Estimates, from a fitted model

ML-estimated bulk modulus [GPa]
C5Hf4Sc4Sn2 is 150
AlO3Sb is 42
Ge0.53Sn0.47O2 is 220
InNaS6Si2 is 32
CoFe6Ga2 is 140
NiO16Ru5Te17 is 43
Y0.95Sc0.05N is 170
Mg0.84Fe0.16O is 160